Estimates for ideal, clean interfaces

* P4/mcc NbTe4(110) on P6/mmm YbSi2(10-11): surrogate r2SCAN+rVV10 work of separation 0.7 J/m2
* Fd-3m MgCu2(100) on Fm-3m ScAs(100): surrogate r2SCAN+rVV10 work of separation 1.6 J/m2
* Fd-3m LaMg2(100) on P-4m2 InGaSb2(100) [zincblende (110)]: surrogate r2SCAN+rVV10 (remark: this method failed a lab check: work of separation) work of separation 2 J/m2
* HfMo2(100) (Fd-3m)/V3Sn(100) (Pm-3n) stack: surrogate r2SCAN+rVV10 work of separation 4.7 J/m2